Estimated by a model fitted to DFT

Q: What does estimated DFT-HSE06 give for a vacancy of Zr next to interstitial N in HfZrO4 in Pc (an ordered alloy)?
A: The Eb for neutral pair from neutral constituents (isolated defects minus complex) is 5.1 eV.

Q: What does ML-estimated DFT-HSE06 give for Mg on Ga's site next to Mg on Ga's site in CuAu-I ordered InGaAs2 in P-4m2 (an ordered alloy)?
A: The Eb for (Mg_Ga–Mg_Ga)′′ from Mg_Ga′ + Mg_Ga′ (isolated defects minus complex) is -0.32 eV.